Surrogate-model predictions.

| Formula | Theory | Result |
|---|---|---|
| GeTe(100) (Fm-3m)/BiOF(001) (P4/nmm) heterojunction | ML-r²SCAN+rVV10 with HSE06 band edges | valence band lineup (GeTe measured from BiOF) 3.69 eV |
| Fm-3m CaF2(110) on P21/c Ca3WO6(001) | ML-r²SCAN+rVV10 with HSE06 band edges | valence band lineup (CaF2 measured from Ca3WO6) -2.75 eV |
| MgSe2(100) (Pa-3)/FeSe2(001) (Pnnm) heterojunction | ML-r²SCAN+rVV10 with HSE06 band edges | valence band lineup (MgSe2 measured from FeSe2) -0.40 eV |
| CaF2(111) (Fm-3m)/Cu3VS4(100) (P-43m) heterojunction, lattice match 2 | ML-r²SCAN+rVV10 with HSE06 band edges | valence band lineup (CaF2 measured from Cu3VS4) -4.52 eV |